tantalum zirconium oxide glass (Zr/(Ta+Zr) = 0.19) / ML-r2SCAN+rVV10 (remark: a learned potential made the glass) / elastic modulus (E): 98 GPa
MnTiGe [#189] / ML-r2SCAN, quasi-harmonic to first order / α<sub>V</sub>/3 at 300 K (r2SCAN): 11.3 ppm/°C
Ni<sub>4</sub>CaAs<sub>2</sub>P<sub>2</sub> [#5] / ML-DFT-r2SCAN / electron-phonon resistivity at 300 K: 43.5 μΩ·cm
IrMg<sub>3</sub>O<sub>5</sub> [#31] / ML-DFT-r2SCAN / estimated band gap: 0.04 eV
La<sub>2</sub>O<sub>2</sub>Se [#164], N<sub>Se</sub> / ML-r2SCAN with HSE06 band edges (remark: further charges may be stable) / (-1/0) thermodynamic transition level above the valence band edge: 1.15 eV
P4<sub>2</sub>/mnm RuO<sub>2</sub>(100)/R3m Ga<sub>3</sub>PO<sub>7</sub>(11-20) / ML-r2SCAN+rVV10 with HSE06 band edges (remark: this method failed a lab check) / Schottky barrier to the conduction band: 2.68 eV
PtW on top of amorphous HfO<sub>2</sub> / ML-DFT-r2SCAN (remark: a learned potential made the glass; this method failed a lab check) / effective workfunction Φ<sub>eff</sub>: 4.39 eV
Mo<sub>2</sub>Ta<sub>3</sub>HfCa<sub>6</sub>O<sub>18</sub> [#25] / ML-r2SCAN+U / incompressibility: 170 GPa